NaLiNi3I4Cl4 (R-3m) was studied in ML-HSE06, where its predicted VBM–CBM gap equals 2.68 eV.